According to ML-HSE, the Mn4In6O13(120) surface [Amm2] (from the bulk band edges) has an ionization potential of 5.4 eV.
According to ML-r2SCAN+rVV10, CaY2TbBi4 [P2/m] (remark: 4f levels left out) has a predicted band gap of 0.0 eV.
At the ML-r2SCAN+rVV10 level, C13H10Cl5NO [P-1] shows a shear modulus of 6 GPa.
At the ML-r2SCAN+rVV10 with HSE06 band edges level, Fm-3m ScSe(100) on P-3m1 MgO2H2(0001), fit 2 (remark: this method failed a lab check) shows an electron barrier of 3.4 eV.
According to ML-DD-RSH-CAM, the Br_Se defect in RuPSe [P2_1/c] (remark: further charges may be stable) has a transition level above valence band (0/-1) of 0.6 eV.
According to ML-HSE, Ti6Tl4Te3O24 [P-42_1m] has a predicted band gap of 2.5 eV.
According to ML-rev-vdW-DF2, Cu2HgGeS4 [Pmn2_1] has an energy of formation of -0.3 eV per atom.
According to ML-HSE06+SOC, the interface of Cd0.5Zn0.5Se with Sn0.0625Si0.9375 on InP(001) (remark: this method failed a lab check) has an electron barrier from the first layer into the second of -0.2 eV.
At the ML-r²SCAN level, amorphous Hf85Si8Ti7 oxide (remark: a learned potential made the glass) shows a static dielectric constant of 18.
According to ML-r²SCAN, V12InAl3 [P4/mmm] has an energy of formation of -0.1 eV per atom.
According to ML-r²SCAN, Ho2Ga3Si [Pmm2] has an energy of formation of -0.7 eV per atom.
According to ML-HSE06+SOC, the interface of GaSb0.625As0.375 with In0.625Ga0.375As0.5Sb0.5 on In0.1875Ga0.8125As(001) (remark: this method failed a lab check) has an electron barrier from the first layer into the second of -0.4 eV.
At the ML-r²SCAN level, the (010) surface of VGe2 [Fddd] shows a work function of 4.4 eV.
At the ML-r²SCAN level, Cs2PtSn12 [Fm-3] shows a hole mass of 0.5 m_e.
At the ML-r²SCAN level, IrLa on top of a-ZrO2, with 2 O/nm² at the interface (remark: a learned potential made the glass) shows a unrelaxed work of separation of 3.5 J/m².
At the ML-r2SCAN+rVV10 with HSE06 band edges level, the H_i defect in arsenious sulfide (As2S3) [P-1] (remark: further charges may be stable) shows a transition level above valence band (+1/0) of 1.3 eV.